Surrogate-model predictions

Calculations on Ag_{Hf}–Li_{i} in baddeleyite-type HfO2 with estimated HSE06 (remark: shallow levels aren't counted) yield a (+/2+) charge transition level above the VBM of 0.16 eV.
With ML-estimated HSE06, we obtain for Nb on Ga's site next to interstitial H in β-Ga2O3 (space group C2/m) (remark: shallow levels aren't counted) a (2+/3+) charge transition level above the VBM of 2.5 eV.
Calculations on Ti_{Ga}–F_{i} in hexagonal GaN with ML-HSE06 (remark: shallow levels aren't counted) yield a (+/2+) charge transition level above the VBM of 0.23 eV.
With surrogate HSE06, we obtain for Be_{Ga}–F_{As} in zinc-blende GaAs (remark: shallow levels aren't counted) a (-/+) charge transition level above the VBM of 0.99 eV.
With ML-HSE06, we obtain for Zn on Zr's site next to interstitial F in ZrSiO4 (space group I41/amd) (remark: shallow levels aren't counted) a (0/+) charge transition level above the VBM of 0.4 eV.
Calculations on Pd_{Si}–Zn_{Si} in diamond cubic Si with ML-estimated HSE06 (remark: shallow levels aren't counted) yield an acceptor ionization energy (-/0) of 0.93 eV.
Calculations on Ag on C's site next to P on Si's site in 4H-SiC (space group P63mc) with surrogate HSE06 (remark: shallow levels aren't counted) yield a (0/+) charge transition level above the VBM of 0.94 eV.
Calculations on V_{F}–Cr_{i} in cubic CaF2 with surrogate HSE06 (remark: shallow levels aren't counted) yield an acceptor ionization energy (-/0) of 8.59 eV.